Machine-learning estimates for possibly hypothetical materials (not calculations):

The (100) facet of polonium dioxide (PoO2) (space group #136) (from the bulk band edges) was studied in ML-r2SCAN, where its ionization potential (IP) equals 6.30 eV.

A neutral vacant Na site (Va_{Na}) in Na4Li2Cu3O6 (space group #42) (Na-rich) was studied in ML-r2SCAN, where its formation enthalpy equals 2.33 eV.

the TiN (001)/Ca-terminated CaSnO3 (010) interface was studied in ML-r²SCAN+rVV10 (remark: this method failed a lab check), where its work of separation W_sep equals 1.04 J/m^2.

Within ML-r2SCAN, the Ru2B3/Si (001) interface is found to have an interfacial energy γ of 1.02 J/m^2.

the Sb (0001)/Hf-terminated SrHfO3 (101) interface was studied in ML-r²SCAN+rVV10 with HSE06 band edges, where its ΦBn equals 3.44 eV.

The (10-13) facet of ZrCaY (space group #186) was studied in ML-PBEsol, where its specific surface energy equals 0.95 J/m^2.

amorphous silicon-arsenic-tellurium-selenium (13 at.% Si, 45 at.% As, 25 at.% Te and 17 at.% Se) was studied in an ML model of a learned potential, where its mass density (ρ) equals 4.40 g/cc.

Within ML-r2SCAN, the (010) surface of La3Ni4Ge4 (space group Immm) is found to have a work function Φ of 3.61 eV.